Estimates for ideal, clean interfaces

Formula	Functional	Remark	Work per unit area to separate the interface into two free surfaces [J/m²]
Cmcm HfGe2(010) on P4/mmm FePt(001)	ML-r2SCAN+rVV10	-	4.5
Pnma ZrGe(110) on Fm-3m BaO(100)	ML-r2SCAN+rVV10	this method failed a lab check: work of separation	1.2
ZrIr<sub>3</sub>(100)/Tm(10-10)	ML-r2SCAN+rVV10	-	4.9
Im-3m Mo(111) on Cmcm LaRh(010)	ML-r2SCAN+rVV10	-	2.7
Cu(111)/TaSb<sub>2</sub>(20-1)	ML-r2SCAN+rVV10	-	2.1
Pnma Co2Si(001) on R-3m AgScO2(01-12)	ML-r2SCAN+rVV10	this method failed a lab check: work of separation	1.5
P-3m1 CaCd2P2(0001) on Fm-3m ZrO2(111)	ML-r2SCAN+rVV10	-	0.6
Bi<sub>3</sub>Se<sub>4</sub>(0001)/TaNi<sub>2</sub>(112)	ML-r2SCAN+rVV10	-	2.3